Estimates from a network trained on simulations for materials that may not exist (not simulated directly).

ML-HSE06 gives a vacant Bi site (Va$_{Bi}$) in RbBiO$_3$ (C2/m, No. 12) (remark: further charges may be stable) a transition level below conduction band (+1/0) of 0.79 eV. ML-HSE06 predicts that In-site Sn (Sn$_{In}$) in InP (F-43m, No. 216) (remark: further charges may be stable) has a transition level below conduction band (+1/0) of 0.00 eV. ML-r²SCAN with HSE06 band edges predicts that Zn-site Al (Al$_{Zn}$) in Zn$_2$SeS (Cm, No. 8) (remark: further charges may be stable) has a transition level below conduction band (+1/0) of 0.01 eV. ML-HSE06 gives Si-site N (N$_{Si}$) in SiSe$_2$ (P2$_1$/c, No. 14) (remark: further charges may be stable) a transition level below conduction band (+1/0) of 2.31 eV. ML-HSE06 gives Si on V's site in Sr2V2O7 (C2/m) (remark: further charges may be stable) a transition level below conduction band (+1/0) of 3.99 eV. ML-HSE06 gives Cl vacancy in Zn2NCl (I41/amd) (remark: further charges may be stable) a transition level below conduction band (+1/0) of 0.69 eV. ML-HSE06 predicts that a K-on-Pd antisite defect (K$_{Pd}$) in PdKO$_2$ (P6$_3$/mmc, No. 194) (remark: further charges may be stable) has a transition level below conduction band (+1/0) of 1.30 eV. ML-r²SCAN with HSE06 band edges predicts that Er on Mn's site in Cu2MnSnSe3S (Cm) (remark: further charges may be stable; 4f levels left out) has a transition level below conduction band (+1/0) of 0.09 eV. ML-HSE06 gives a Mg-on-Ag antisite defect (Mg$_{Ag}$) in AgCaMgAlTe$_4$ (I-4, No. 82) (remark: further charges may be stable) a transition level below conduction band (+1/0) of 0.12 eV. ML-r²SCAN+rVV10 with HSE06 band edges gives Sb on Cl's site in Ca3SbCl3 (Pm-3m) (remark: further charges may be stable) a transition level below conduction band (+1/0) of 2.10 eV. ML-r²SCAN+rVV10 with HSE06 band edges gives Mg-site Al (Al$_{Mg}$) in Mg$_2$TeSe (P3m1, No. 156) (remark: further charges may be stable) a transition level below conduction band (+1/0) of 0.06 eV. ML-r²SCAN with HSE06 band edges predicts that O-site Cl (Cl$_{O}$) in SrCa$_5$O$_6$ (C2/m, No. 12) (remark: further charges may be stable) has a transition level below conduction band (+1/0) of 0.00 eV. ML-r²SCAN+rVV10 with HSE06 band edges gives Mn-site Mg (Mg$_{Mn}$) in Mn$_2$CdGeTe$_3$S (Cm, No. 8) (remark: further charges may be stable) a transition level below conduction band (+1/0) of 0.88 eV. ML-DD-RSH-CAM predicts that interstitial H in Ca3SiO (Pnma) (remark: further charges may be stable) has a transition level below conduction band (+1/0) of 0.03 eV. ML-HSE06 predicts that Zn-site Cu (Cu$_{Zn}$) in ZnGa$_4$As$_4$S (R3m, No. 160) (remark: further charges may be stable) has a transition level below conduction band (+1/0) of 1.65 eV. ML-HSE06 gives Zn-site Al (Al$_{Zn}$) in ZnTe (P6$_2$, No. 171) (remark: further charges may be stable) a transition level below conduction band (+1/0) of 0.16 eV. ML-r²SCAN with HSE06 band edges gives Sb on S's site in Mg4CdS5 (Cmc21) (remark: further charges may be stable) a transition level below conduction band (+1/0) of 2.46 eV. ML-r²SCAN with HSE06 band edges predicts that interstitial P (P$_{i}$) in SrSiP$_2$ (I-42d, No. 122) (remark: further charges may be stable) has a transition level below conduction band (+1/0) of 1.13 eV. ML-r²SCAN+rVV10 with HSE06 band edges predicts that Cd-site Pr (Pr$_{Cd}$) in HgCdSe$_2$ (P3m1, No. 156) (remark: further charges may be stable; 4f levels left out) has a transition level below conduction band (+1/0) of 0.00 eV. ML-HSE06 predicts that W on V's site in Ca4V2O9 (P21/c) (remark: further charges may be stable) has a transition level below conduction band (+1/0) of 0.89 eV. ML-r²SCAN with HSE06 band edges predicts that Tb-site Zr (Zr$_{Tb}$) in Tb$_3$CuSiSe$_7$ (P6$_3$, No. 173) (remark: further charges may be stable; 4f levels left out) has a transition level below conduction band (+1/0) of 0.75 eV. ML-r²SCAN with HSE06 band edges gives Sr-site Li (Li$_{Sr}$) in SrLuF$_5$ (C2/c, No. 15) (remark: further charges may be stable) a transition level below conduction band (+1/0) of 8.22 eV. ML-HSE06 predicts that Sc-site Zr (Zr$_{Sc}$) in Sc$_2$O$_3$ (Ia-3, No. 206) (remark: further charges may be stable) has a transition level below conduction band (+1/0) of 0.67 eV. ML-DD-RSH-CAM gives a vacant P site (Va$_{P}$) in Mg$_2$GeSiP$_4$ (I-4, No. 82) (remark: further charges may be stable) a transition level below conduction band (+1/0) of 1.20 eV. ML-r²SCAN with HSE06 band edges gives Ta-site W (W$_{Ta}$) in CsTaB$_2$O$_6$ (Pmn2$_1$, No. 31) (remark: further charges may be stable) a transition level below conduction band (+1/0) of 1.12 eV. ML-r²SCAN with HSE06 band edges gives O-site S (S$_{O}$) in SrCa$_4$O$_5$ (C2/m, No. 12) (remark: further charges may be stable) a transition level below conduction band (+1/0) of 4.55 eV. ML-r²SCAN with HSE06 band edges predicts that Sr-site La (La$_{Sr}$) in Sr$_2$B$_5$O$_9$(OH) (P2$_1$/c, No. 14) (remark: further charges may be stable) has a transition level below conduction band (+1/0) of 1.03 eV. ML-r²SCAN with HSE06 band edges gives S on U's site in TlCuUS3 (Cmcm) (remark: further charges may be stable) a transition level below conduction band (+1/0) of 1.50 eV. ML-r²SCAN with HSE06 band edges predicts that Zn-site In (In$_{Zn}$) in ZnGeN$_2$ (Pna2$_1$, No. 33) (remark: further charges may be stable) has a transition level below conduction band (+1/0) of 0.00 eV. ML-r²SCAN with HSE06 band edges gives S on F's site in Mg5(BO3)3F (Pnma) (remark: further charges may be stable) a transition level below conduction band (+1/0) of 4.93 eV. ML-HSE06 gives Mg on Cu's site in Cu2InGaS4 (I-4) (remark: further charges may be stable) a transition level below conduction band (+1/0) of 0.02 eV.